Surrogate-model predictions

Calculations on a Pm-3m SrHg(100)/Cmc21 BaMgF4(010) junction with ML-predicted r2SCAN+rVV10 (remark: this method failed a lab check: work of separation) yield a work of interfacial separation of 0.67 J/m².
With ML-predicted r2SCAN+rVV10, we obtain for a Pnma NiGe(001)/Pnma MgB4(001) junction (remark: this method failed a lab check: work of separation) a work of interfacial separation of 2.59 J/m².
Calculations on a Pcca BiGaO3(001)/R-3m Sr3V2O8(01-12) junction with ML-predicted r2SCAN+rVV10 yield a work of interfacial separation of 0.85 J/m².
Calculations on a Fdd2 Y3Ge5(010)/Cmcm TaB(111) junction with ML-predicted r2SCAN+rVV10 yield a work of interfacial separation of 2.68 J/m².
With ML-predicted r2SCAN+rVV10, we obtain for a P63/mmc Mg(10-11)/P4/mmm TiAl(001) junction a work of interfacial separation of 2.67 J/m².
With ML-predicted r2SCAN+rVV10, we obtain for a Cmce Ga(100)/Fddd TiGe2(010) junction a work of interfacial separation of 1.66 J/m².
With ML-predicted r2SCAN+rVV10, we obtain for a R-3m Pt2Te3(0001)/I4/mmm Ba2ZnN2(101) junction (remark: this method failed a lab check: work of separation) a work of interfacial separation of 0.5 J/m².
With ML-predicted r2SCAN+rVV10, we obtain for P-62m Pd2Si(0001) on P63/mmc Zr2N2S(0001) (remark: this method failed a lab check: work of separation) a work of interfacial separation of 1.84 J/m².
With ML-predicted r2SCAN+rVV10, we obtain for a Pmmn Cu3Al(021)/P4/mmm BaNb4O6(001) junction a work of interfacial separation of 1.55 J/m².
Calculations on P63/mmc NiSb(10-10) on Pm-3m LaAlO3(110) with ML-predicted r2SCAN+rVV10 (remark: this method failed a lab check: work of separation) yield a work of interfacial separation of 0.69 J/m².
Calculations on Pm-3m CoGa(110) on P4mm BaTiO3(110) with ML-predicted r2SCAN+rVV10 (remark: this method failed a lab check: work of separation) yield a work of interfacial separation of 1.05 J/m².
With ML-predicted r2SCAN+rVV10, we obtain for a P-62m Pd2Ge(10-10)/F-43m CdTe(110) junction (remark: this method failed a lab check: work of separation) a work of interfacial separation of 1.26 J/m².